Surrogate-model predictions

ML-r2SCAN+rVV10 gives P6/mmm FeSn(0001) on Fm-3m Au(111) a work of interfacial separation of 2.51 J/m^2.
ML-r2SCAN+rVV10 gives the hexagonal HfB2(11-20)/hexagonal Mg(10-11) interface a work of interfacial separation of 3 J/m^2.
ML-r2SCAN+rVV10 gives the cubic HoTe(100)/orthorhombic AlO2H(100) interface (remark: this method failed a lab check: work of separation) a work of interfacial separation of 0.69 J/m^2.
ML-r2SCAN+rVV10 predicts that Pm-3n V3Ge(110) on P42/mnm ZnF2(110) (remark: this method failed a lab check: work of separation) has a work of interfacial separation of 2 J/m^2.